# A fitted model's guesses for known or invented materials

C25H27N3O4 [P1]; ML-r²SCAN+rVV10; me*: 9.2 m₀